Cu2Fe3SbP6O24 (P1) by ML-HSE06, on the structure from r2SCAN+U => high-frequency dielectric constant 3.2
TaMg2N3 (Cmc21) by ML-r²SCAN => high-frequency dielectric constant 4.9